According to ML-r2SCAN+rVV10 with HSE06 band edges, the PdBi2–1L ZrSe2 interface (remark: this method failed a lab check) has a barrier height Φ_Bn of 0.22 eV.